# Estimates from a network trained on simulations for possibly hypothetical materials (not simulated directly)

1. AlNO4 (P2): ML-r²SCAN+U (remark: without LO-TO splitting) maximum zone-center phonon frequency (no LO-TO splitting) 1491 cm⁻¹
2. rhombohedral Hf<sub>3</sub>Rh<sub>4</sub>Zn (R-3m): ML-DFT-r2SCAN plasma frequency 4.35 eV
3. NiI<sub>2</sub>O<sub>8</sub> bilayer: ML-r²SCAN+rVV10 (remark: this method failed a lab check) work of separation W<sub>sep</sub> 0.502 J/m2
4. rhombohedral elemental bismuth (R-3m), dilute solid solution of tungsten: ML-r²SCAN+rVV10 enthalpy of dissolution of the solute from its elemental form 3.96 eV
5. PdIn–ZnSe(001) interface: ML-r²SCAN with HSE06 band edges (remark: this method failed a lab check) electron barrier height 1.11 eV
6. monoclinic Rh<sub>12</sub>Sb<sub>7</sub>Te<sub>2</sub> (C2/m), (112) surface: ML-DFT-r2SCAN workfunction 4.65 eV
7. monoclinic MgAl<sub>2</sub>ON<sub>2</sub> (P2<sub>1</sub>/m), (101) surface: ML-DFT-r2SCAN valence band maximum below the vacuum level 4.77 eV
8. a-HfO<sub>2</sub>–ZrO<sub>2</sub>–La<sub>2</sub>O<sub>3</sub> (65.6 mol% HfO<sub>2</sub>, 26.9 mol% ZrO<sub>2</sub>, 7.5 mol% La<sub>2</sub>O<sub>3</sub>): ML-r²SCAN with HSE06's shift (remark: a learned potential made the glass; this method failed a lab check) predicted band gap energy by the Tauc method 5.34 eV
9. trigonal Sr<sub>2</sub>Ca<sub>2</sub>UAg<sub>4</sub>Au<sub>4</sub> (P-3m1): ML-DFT-r2SCAN plasma frequency 2.89 eV
10. triclinic SrDy<sub>2</sub>CrSi<sub>3</sub>O<sub>13</sub> (P-1), Sr-on-Dy antisite defect (Sr<sub>Dy</sub>): ML-r²SCAN with HSE06 band edges (remark: further charges may be stable; 4f levels left out) (-/0) thermodynamic transition level above the valence band edge 1.21 eV
11. monoclinic In<sub>2</sub>B (P2<sub>1</sub>/m), neutral B vacancy (V<sub>B</sub>), B-rich chemical potentials: ML-DFT-r2SCAN defect formation energy 1.41 eV
12. tetragonal K<sub>4</sub>LiIrSn<sub>9</sub> (I4mm): ML-DFT-r2SCAN predicted bandgap 0.95 eV